Ga2MnTeS3 in P1; ML-r²SCAN+rVV10; electron density-of-states effective mass: 1.80 m_e
V2HfMg3O9 in Pbam; ML-r²SCAN+U; electron density-of-states effective mass: 4.9 m_e
ScK3F6 in P21/c; ML-DFT (r2SCAN); electron density-of-states effective mass: 0.69 m_e
Al2CdI8 in C2/m; ML-r²SCAN+rVV10; electron density-of-states effective mass: 1.15 m_e
CdAs2Te2Se2 in C2; ML-r²SCAN+rVV10; electron density-of-states effective mass: 0.51 m_e
K8TeW3O12 in Pccn; ML-DFT (r2SCAN); electron density-of-states effective mass: 1.24 m_e
GaMgTeSe in Cc; ML-DFT (r2SCAN); electron density-of-states effective mass: 0.54 m_e
RuBe6O8 in Fm-3m; ML-DFT (r2SCAN); electron density-of-states effective mass: 7.0 m_e